Estimates, from a fitted model

# ML-estimated volume per atom [Å³]; ML-estimated thermal conductivity [W/(m K)]
CuH5C4Se3N2: 14.2, 2.00
HNa3O2 (Ibam): 12.7, 4.45
Li1 N2 Ta1: 10.3, 6.9
B2 K3 La1 O6: 15.3, 1.50
Cs1 K2 O8 Sc1 V2: 16.4, 1.86
Ni1 O1 Yb1: 13.2, 4.23
As1 Li1 Ni1 O4: 10.6, 4.65
Eu1 F1 Ni1 Se1: 17.4, 2.33
K2Al2As3 (P21/c): 27, 2.14
Bi2 Fe2 O7 Rb2: 17.7, 1.76
Fe4 Sm2 Sn5 (No. 107): 20, 4.97
Mg0.4Sr0.6O: 14.1, 4.29
RbBaPS4: 28, 0.95
Gd5 Ru3: 24, 7.6
Al1 B2 Li3 Te6: 25, 2.92
La1 Lu1 Se3: 26, 1.15